Machine-learning estimates, not calculations

surrogate r2SCAN+rVV10 predicts that Ta(110) on top of cubic CuI(110) (remark: this method failed a lab check: work of separation) has a work per unit area to separate the interface into two free surfaces of 2 J/m².
surrogate r2SCAN+rVV10 gives Pa-3 RuS2(100) on Fm-3m CaF2(110) a work per unit area to separate the interface into two free surfaces of 0.5 J/m².